ML-r²SCAN predicts that the a-SiO2/a-HfO2 heterostructure with a ternary oxide interlayer of 75 cation% Li and 25 cation% Y (remark: a learned potential made the glass; this method failed a lab check; the HfO2 is largely crystalline) has a threshold shift of -0.76 V.
ML-r²SCAN gives amorphous SiO2/HfO2 with an oxide layer of 50% Sc and 50% Li, at 3.6×10¹⁴ cations/cm² (remark: a learned potential made the glass; this method failed a lab check; the HfO2 is largely crystalline) a threshold shift of -0.58 V.